Estimated by a model fitted to DFT

estimated r2SCAN+rVV10 gives P63/mmc Tc(10-11) on P21/m Nb2Se3(10-1) a work of separation per unit area of 2.31 J/m2.